According to ML-HSE06 + SOC, the gallium antimonide/In₀.₇₅Ga₀.₂₅As heterojunction on a (001) InP substrate (remark: this method failed a lab check) has a hole barrier from the first layer into the second of 0.77 eV.
At the ML-r2SCAN level, crystalline Zr₃W deposited on amorphous hafnium oxide (remark: a learned potential made the glass) shows a unrelaxed work of separation of 3.71 J/m².
At the ML-DD-RSH-CAM level, a vacant O site in Hg₂SiO₄ in P4₂/m (remark: further charges may be stable) shows a transition level above valence band (+1/0) of 2.36 eV.
At the ML-r²SCAN+rVV10 level, amorphous As62Te38 (remark: a learned potential made the glass) shows a density of 5.23 g/cm³.
According to ML-r2SCAN, a neutral Zr vacancy in ZrGe in Pmna (Zr-rich) has a defect formation energy of 3.09 eV.
According to ML-r²SCAN+rVV10, SnSr₂Te₄(100) in C2/m has an ionization energy of 5.15 eV.
At the ML-r2SCAN level, glassy Si₀.₈₁Ba₀.₁₉O₀.₈₅N₀.₆₄ (remark: a learned potential made the glass) shows a static dielectric constant of 8.4.
According to ML-r2SCAN, Cu as a dilute alloying solute in iridium in Fm3̄m has a heat of solution from its element of 0.48 eV.